| formula | space group | case | method | remark | result |
|---|---|---|---|---|---|
| a-As₀.₁₉Sb₀.₁₇Te₀.₆₄ | - | - | ML-r2SCAN with HSE06's shift | a learned potential made the glass; this method failed a lab check | predicted optical band gap Eg from the Tauc plot 0.61 eV |
| orthorhombic MnO₂ | Pnma, orthorhombic | (2 0 1)-oriented surface | ML-r2SCAN+U+rVV10 | - | E_surf 1.35 J m-2 |